Predictions of a model fitted to DFT (not first-principles results).

Pa-3 PtAs2(100) on P-3m1 CaZn2As2(10-11) / ML-r2SCAN+rVV10 (remark: this method failed a lab check) / work of separation 0.85 J/m²